ML estimates for possibly hypothetical materials (not simulated directly).

crystal  method  remark  CBO (insulator relative to the semiconductor) [eV]
amorphous Ti0.8Zr0.2O2 on GaN  ML-r2SCAN with hybrid band edges  a learned potential made the glass; this method failed a lab check  0.67